Surrogate-model predictions (not simulated directly)

ML-r2SCAN+rVV10 run on rhombohedral Y₈Ba₁₂As₆PSe₁₂ [No. 166] finished: solar absorptance αs (opaque) = 75.2 %
ML-r²SCAN run on tetragonal CrYbAsO [No. 129] finished: solar absorptance αs (opaque) = 64.5 %
ML-r2SCAN+rVV10 run on Hf8Sb4VSe3 [R-3m] finished: solar absorptance αs (opaque) = 49.0 %
ML-r²SCAN run on orthorhombic Au₁₂Ru₆InY [No. 38] finished: solar absorptance αs (opaque) = 36.2 %
ML-r²SCAN run on triclinic Sc₇Ni₂Mg₃ [No. 2] finished: solar absorptance αs (opaque) = 40.9 %
ML-r²SCAN run on cubic NiMn₃ [No. 223] finished: solar absorptance αs (opaque) = 44.6 %
ML-r²SCAN run on In3HfPt4 [P4/mmm] finished: solar absorptance αs (opaque) = 35.6 %
ML-r²SCAN run on monoclinic TaCo₂Ti₈ [No. 12] finished: solar absorptance αs (opaque) = 40.8 %
ML-r²SCAN run on TaNbSe [I4mm] finished: solar absorptance αs (opaque) = 44.2 %
ML-r²SCAN run on tetragonal Ag₁₆Sc₆GeC₂ [No. 139] finished: solar absorptance αs (opaque) = 38.9 %
ML-r²SCAN run on MgPt6Si3 [Cm] finished: solar absorptance αs (opaque) = 41.6 %
ML-r²SCAN run on CeCoP2 [P4/nmm] finished: solar absorptance αs (opaque) = 42.9 %